Estimated by a model fitted to DFT

Within ML-estimated HSE, C replacing S next to a S vacancy in zinc-blende ZnS (remark: shallow levels aren't counted) is found to have a charge-state transition level (−2/0) referenced to the VBM of 2.37 eV.
Ge replacing Ce next to N replacing O in ceria (CeO2) in Fm-3m was studied in ML-HSE (remark: shallow levels aren't counted), where its charge-state transition level (−3/−1) referenced to the VBM equals 3.38 eV.
Within ML-predicted HSE, Cu replacing C next to an interstitial N atom in 3C-silicon carbide in F-43m (remark: shallow levels aren't counted) is found to have a charge-state transition level (−2/−1) referenced to the VBM of 1.9 eV.
Within estimated HSE, an interstitial Cr atom next to an interstitial vanadium atom in cubic diamond (carbon) (remark: shallow levels aren't counted) is found to have a charge-state transition level (+3/+4) referenced to the VBM of 0.03 eV.
Zr replacing Al next to an interstitial Cl atom in aluminum arsenide (AlAs) was studied in estimated HSE (remark: shallow levels aren't counted), where its charge-state transition level (−1/0) referenced to the VBM equals 2.06 eV.
P on Si's site next to Y on Si's site in alpha-quartz SiO2 in P3221 was studied in surrogate HSE (remark: shallow levels aren't counted), where its charge-state transition level (+1/+2) referenced to the VBM equals 0.13 eV.
Mn replacing Al next to a N interstitial in aluminum nitride (AlN) was studied in ML-estimated HSE (remark: shallow levels aren't counted), where its charge-state transition level (−1/0) referenced to the VBM equals 2.77 eV.
Within ML-estimated HSE, C replacing O next to an interstitial Cu atom in zircon-type ZrSiO4 (remark: shallow levels aren't counted) is found to have a charge-state transition level (+5/+7) referenced to the VBM of 1.48 eV.
Within ML-predicted HSE, C at a substitutional site next to a Ge interstitial in germanium (Ge) (remark: shallow levels aren't counted) is found to have a charge-state transition level (0/+2) referenced to the VBM of 0.26 eV.
K replacing Ga next to Li replacing Ga in beta-gallium oxide was studied in surrogate HSE (remark: shallow levels aren't counted), where its charge-state transition level (−2/−1) referenced to the VBM equals 2.11 eV.
Within ML-predicted HSE, Cu replacing Ga next to P replacing As in gallium arsenide (GaAs) (remark: shallow levels aren't counted) is found to have a charge-state transition level (−1/0) referenced to the VBM of 0.22 eV.
Ta replacing Al next to an interstitial H atom in rhombohedral lanthanum aluminate in R-3c was studied in estimated HSE (remark: shallow levels aren't counted), where its charge-state transition level (0/+1) referenced to the VBM equals 4.77 eV.
Se on S's site next to a vacancy of S in 2H-WS2 in P63/mmc was studied in ML-estimated HSE (remark: shallow levels aren't counted), where its charge-state transition level (−1/0) referenced to the VBM equals 1.05 eV.
Within ML-estimated HSE, I replacing O next to Sr replacing Hf in hafnium silicate (HfSiO4) in I41/amd (remark: shallow levels aren't counted) is found to have a charge-state transition level (−1/+1) referenced to the VBM of 1.61 eV.
Within estimated HSE, an interstitial Li atom next to an interstitial N atom in alpha-alumina (remark: shallow levels aren't counted) is found to have a charge-state transition level (+1/+2) referenced to the VBM of 2.35 eV.
A Ca vacancy next to an interstitial C atom in α-calcium fluoride was studied in ML-predicted HSE (remark: shallow levels aren't counted), where its charge-state transition level (−2/−1) referenced to the VBM equals 6.22 eV.
Within estimated HSE, Ge replacing In next to N replacing P in indium phosphide (InP) (remark: shallow levels aren't counted) is found to have a charge-state transition level (0/+1) referenced to the VBM of 1.3 eV.
Within ML-estimated HSE, interstitial Cu next to interstitial H in monoclinic HfO2 in P21/c (remark: shallow levels aren't counted) is found to have a charge-state transition level (−2/0) referenced to the VBM of 5.2 eV.
Ca replacing Ga next to a N interstitial in gallium nitride (GaN) was studied in ML-HSE (remark: shallow levels aren't counted), where its charge-state transition level (+1/+2) referenced to the VBM equals 0.87 eV.
An interstitial C atom next to an interstitial Fe atom in magnesium oxide (MgO) was studied in estimated HSE (remark: shallow levels aren't counted), where its charge-state transition level (+3/+4) referenced to the VBM equals 1.42 eV.
Within ML-predicted HSE, Be on Ga's site next to Lu on In's site in InGaZnO4 in P2/m (an ordered alloy) (remark: shallow levels aren't counted) is found to have a charge-state transition level (0/+1) referenced to the VBM of 0.35 eV.
Within surrogate HSE, Al replacing Sr next to Mg replacing Ti in tetragonal strontium titanate in I4/mcm (remark: shallow levels aren't counted) is found to have a charge-state transition level (−1/+1) referenced to the VBM of 0.82 eV.
Within estimated HSE, Al replacing Y next to Mg replacing Y in cubic yttrium oxide in Ia-3 (remark: shallow levels aren't counted) is found to have a charge-state transition level (−2/−1) referenced to the VBM of 5.56 eV.
Within ML-estimated HSE, Nb replacing Sc next to Si replacing Sc in cubic scandium oxide in Ia-3 (remark: shallow levels aren't counted) is found to have a charge-state transition level (+2/+3) referenced to the VBM of 3.73 eV.
Al on Zr's site next to interstitial Cl in monoclinic ZrO2 in P21/c was studied in surrogate HSE (remark: shallow levels aren't counted), where its charge-state transition level (+1/+2) referenced to the VBM equals 0.67 eV.
An interstitial Be atom next to an interstitial O atom in silicon (Si) was studied in estimated HSE (remark: shallow levels aren't counted), where its charge-state transition level (0/+2) referenced to the VBM equals 0.46 eV.
Within ML-HSE, antisite Si on the N sublattice next to Sn replacing Si in beta-silicon nitride (remark: shallow levels aren't counted) is found to have a charge-state transition level (+1/+2) referenced to the VBM of 1.53 eV.
Within ML-predicted HSE, Au on Ge's site next to C on Si's site in zinc-blende SiGe in F-43m (an ordered alloy) (remark: shallow levels aren't counted) is found to have a charge-state transition level (−1/0) referenced to the VBM of 0.36 eV.
Within ML-HSE, Ga replacing La next to Si replacing La in hexagonal lanthanum oxide in P-3m1 (remark: shallow levels aren't counted) is found to have a charge-state transition level (−1/+1) referenced to the VBM of 4.24 eV.
C on Sn's site next to interstitial vanadium (V, which isn't a vacancy) in rutile SnO2 in P42/mnm was studied in estimated HSE (remark: shallow levels aren't counted), where its charge-state transition level (+2/+3) referenced to the VBM equals 2.09 eV.
Within ML-estimated HSE, antisite B on the N sublattice next to Ti replacing B in hexagonal boron nitride (remark: shallow levels aren't counted) is found to have a charge-state transition level (−1/0) referenced to the VBM of 3.04 eV.
Sb replacing Zn next to Te replacing O in zinc oxide (ZnO) was studied in estimated HSE (remark: shallow levels aren't counted), where its charge-state transition level (+1/+2) referenced to the VBM equals 1.61 eV.